An Al atom occupying a Mg lattice site in monoclinic Be₂MgS₃ (Cc) was studied in ML-r²SCAN with HSE06 band edges (remark: further charges may be stable), where its (1+/0) CTL above the VBM equals 3.86 eV.

Within ML-DFT-HSE06, N on O's site in Sr2SnO4 (I4/mmm) (remark: further charges may be stable) is found to have a (1+/0) CTL above the VBM of 1.47 eV.

An In atom occupying a Cd lattice site in tetragonal AlCd₂AgS₄ (I4̄2m) was studied in ML-r²SCAN with HSE06 band edges (remark: further charges may be stable), where its (1+/0) CTL above the VBM equals 2.42 eV.

A Sr atom occupying an Ag lattice site in monoclinic Ag₄Ga₃ScSe₈ (Pc) was studied in ML-DFT-HSE06 (remark: further charges may be stable), where its (1+/0) CTL above the VBM equals 1.85 eV.

A Br atom occupying a Se lattice site in monoclinic Mg₃TeSe₂ (C2/c) was studied in ML-DFT-HSE06 (remark: further charges may be stable), where its (1+/0) CTL above the VBM equals 2.15 eV.

A native Na interstitial in rhombohedral DyNaS₂ (R3̄m) was studied in ML-DD-RSH-CAM (remark: further charges may be stable; 4f levels left out), where its (1+/0) CTL above the VBM equals 3.78 eV.

Within ML-DFT-HSE06, a Se-site vacancy in tetragonal BeCu₂GeSe₄ (I4̄) (remark: further charges may be stable) is found to have a (1+/0) CTL above the VBM of 0.09 eV.

A Te atom occupying a Bi lattice site in hexagonal BiSnCs (P6₃mc) was studied in ML-DD-RSH-CAM (remark: further charges may be stable), where its (1+/0) CTL above the VBM equals 0.42 eV.

A Si atom occupying an Al lattice site in orthorhombic aluminum chromate (Al₂Cr₃O₁₂) (Pbcn) was studied in ML-DFT-HSE06 (remark: further charges may be stable), where its (1+/0) CTL above the VBM equals 2.56 eV.

Within ML-DFT-HSE06, a Ta atom occupying a Ti lattice site in rhombohedral Ni₂FeTi₃P₆O₂₄ (R3) (remark: further charges may be stable) is found to have a (1+/0) CTL above the VBM of 1.75 eV.

A Nb atom occupying a Ti lattice site in orthorhombic SnTiSc₄Zr₂O₁₄ (P2₁2₁2₁) was studied in ML-r²SCAN with HSE06 band edges (remark: further charges may be stable), where its (1+/0) CTL above the VBM equals 3.98 eV.

Within ML-r²SCAN with HSE06 band edges, a Te atom occupying an As lattice site in tetragonal Co₅Ta₄As₅ (I4̄) (remark: further charges may be stable) is found to have a (1+/0) CTL above the VBM of 1.86 eV.

Interstitial Si in SiAs4Te7 (P-3m1) was studied in ML-DD-RSH-CAM (remark: further charges may be stable), where its (1+/0) CTL above the VBM equals 0.31 eV.

A N-site vacancy in triclinic CrSrON₂ (P1) was studied in ML-DFT-HSE06 (remark: further charges may be stable), where its (1+/0) CTL above the VBM equals 1.07 eV.

Within ML-DFT-HSE06, a Ga atom occupying a Sb lattice site in hexagonal Sr₃Ba₃Sb₂N₂ (P6₃/mmc) (remark: further charges may be stable) is found to have a (1+/0) CTL above the VBM of 0.33 eV.

Within ML-DFT-HSE06, interstitial H in AlHf3N5 (Cm) (remark: further charges may be stable) is found to have a (1+/0) CTL above the VBM of 2.28 eV.

V on Mg's site in BaMg(CO3)2 (R-3c) was studied in ML-DFT-HSE06 (remark: further charges may be stable), where its (1+/0) CTL above the VBM equals 3.20 eV.

A Sr atom occupying an Ag lattice site in hexagonal AgBi₃SiS₇ (P6₃) was studied in ML-DFT-HSE06 (remark: further charges may be stable), where its (1+/0) CTL above the VBM equals 2.01 eV.

Within ML-r²SCAN with HSE06 band edges, Ga vacancy in Eu2GaInO6 (I4/m) (remark: further charges may be stable) is found to have a (1+/0) CTL above the VBM of 0.93 eV.

Within ML-r²SCAN+rVV10 with HSE06 band edges, a F atom occupying a Te lattice site in orthorhombic Rb₂Te₃ (Pnma) (remark: further charges may be stable) is found to have a (1+/0) CTL above the VBM of 0.44 eV.

An Al atom occupying a Mg lattice site in cubic magnesium sulphide (MgS) (Fm3̄m) was studied in ML-r²SCAN with HSE06 band edges (remark: further charges may be stable), where its (1+/0) CTL above the VBM equals 3.55 eV.

S on F's site in KMgF3 (Pm-3m) was studied in ML-DFT-HSE06 (remark: further charges may be stable), where its (1+/0) CTL above the VBM equals 2.89 eV.

Within ML-DFT-HSE06, F on S's site in CuInSiS4 (I-4) (remark: further charges may be stable) is found to have a (1+/0) CTL above the VBM of 1.77 eV.

Within ML-DFT-HSE06, a native N interstitial in cubic tin(IV) nitride (Sn₃N₄) (Fd3̄m) (remark: further charges may be stable) is found to have a (1+/0) CTL above the VBM of 1.60 eV.

Within ML-r²SCAN with HSE06 band edges, a Mg-on-S antisite defect in orthorhombic Mg₂SeS (Pmn2₁) (remark: further charges may be stable) is found to have a (1+/0) CTL above the VBM of 2.87 eV.

P on Si's site in SiSe2 (Ibam) was studied in ML-r²SCAN+rVV10 with HSE06 band edges (remark: further charges may be stable), where its (1+/0) CTL above the VBM equals 1.31 eV.

Within ML-r²SCAN+rVV10 with HSE06 band edges, an As-site vacancy in orthorhombic InLiK₂As₂ (Cmce) (remark: further charges may be stable) is found to have a (1+/0) CTL above the VBM of 1.11 eV.

Within ML-DFT-HSE06, a native Cd interstitial in tetragonal Cd₃CaSe₄ (I4̄2m) (remark: further charges may be stable) is found to have a (1+/0) CTL above the VBM of 2.05 eV.

Within ML-DFT-HSE06, La on Be's site in Be2CO4 (R-3) (remark: further charges may be stable) is found to have a (1+/0) CTL above the VBM of 5.56 eV.

Interstitial Li in Sr2ZnMoO6 (I4/m) was studied in ML-r²SCAN with HSE06 band edges (remark: further charges may be stable), where its (1+/0) CTL above the VBM equals 3.13 eV.

A P atom occupying a Se lattice site in hexagonal molybdenum sulfide selenide (MoSeS) (P6₃mc) was studied in ML-DD-RSH-CAM (remark: further charges may be stable), where its (1+/0) CTL above the VBM equals 0.01 eV.

Within ML-r²SCAN+rVV10 with HSE06 band edges, Sn on Te's site in Bi2Sn3Te6 (R-3m) (remark: further charges may be stable) is found to have a (1+/0) CTL above the VBM of 0.10 eV.